an ML model of a learned potential predicts that a-Si0.65Mg0.35O0.82N0.55 has a density of 2.8 g/cm3.
ML-HSEsol predicts that KSrI5 [Pnma] has a predicted bandgap of 2.5 eV.